Formula & Symmetry & Case & Method & Remark & Result \\
\hline
amorphous Sb61Zr30W9 oxide & - & - & ML-r2SCAN with HSE06's shift & a learned potential made the glass; this method failed a lab check & predicted Tauc gap 3.76 eV \\
amorphous Ta70Ti15Si15 oxide & - & - & an ML model of a learned potential & - & density 5.53 g/cm³ \\
SnW$_{2}$O$_{6}$ & No. 166 & - & ML-r2SCAN & - & electronic permittivity 8.4 \\
non-crystalline boron lanthanum oxynitride (B$_{0.84}$La$_{0.16}$O$_{0.83}$N$_{0.447}$) & - & - & ML-r2SCAN with HSE06's shift & a learned potential made the glass; this method failed a lab check & predicted Tauc gap 4.95 eV \\
β-tungsten & - & dilute-limit Al incorporation & ML-r2SCAN & - & heat of solution from its element 0.01 eV \\
Ba$_{3}$Sr$_{2}$GaBi$_{2}$ & No. 146 & - & ML-HSE06 & - & predicted band gap 0.11 eV \\
Ba2RhH5 & I4mm & (001) surface & ML-RPBE & - & adsorption energy of H by RPBE -0.01 eV \\
non-crystalline Se$_{0.55}$Ge$_{0.3}$Sb$_{0.15}$ & - & - & an ML model of a learned potential & - & density 4.76 g/cm³ \\
non-crystalline silicon strontium germanium oxynitride (Si$_{0.82}$Sr$_{0.11}$Ge$_{0.07}$O$_{1.26}$N$_{0.42}$) & - & - & ML-r2SCAN with HSE06's shift & a learned potential made the glass; this method failed a lab check & predicted Tauc gap 5.17 eV \\
Li$_{2}$FeSnSe$_{4}$ & No. 31 & (101) surface & ML-r2SCAN & - & ionization energy 4.91 eV \\
1L-PtS$_{2}$ supported on IrO$_{2}$(110) & - & - & ML-r2SCAN+rVV10 & - & unrelaxed work of separation 0.52 J/m² \\
ScRu/BP(001) metal-semiconductor junction & - & - & ML-r2SCAN & - & interface energy 0.12 J/m² \\
amorphous SiO$_{2}$/HfO$_{2}$ interface modified by an oxide layer of 50 at.% Sm and 50 at.% Ga on a cation basis & - & - & ML-r2SCAN & a learned potential made the glass; this method failed a lab check; the HfO2 is largely crystalline & threshold shift -0.252 V \\
MnFeSnO6 & P63/mmc & - & ML-HSE06 & - & electronic permittivity 7.04 \\
Ni & Fm-3m & dilute Sb solute & ML-r2SCAN & - & heat of solution from its element 0.03 eV \\
C$_{6}$H$_{5}$Cl$_{2}$NO & No. 14 & - & ML-r2SCAN+rVV10 & - & hole mass 6.3 m_e \\